At the ML-DFT-r2SCAN level, KSeH (space group P21/m) shows an ε_ion of 2.9.
At the ML-DFT-r2SCAN level, cubic Ba-Hg-Ir compound Ba3Hg4Ir4 (space group I-43m) shows an αs (opaque sample) of 45 %.
At the ML-DFT-r2SCAN level, tetragonal Nb15O4Si (space group P4/mmm) shows a bulk resistivity times mean free path along the axis where the product is largest of 22 ×10⁻¹⁶ Ω m².
According to ML-DFT-r2SCAN, hexagonal Zn3Tb4Ca6Ba5Se20 (space group P6_3) has an average sound speed v_avg of 2.5 km/s.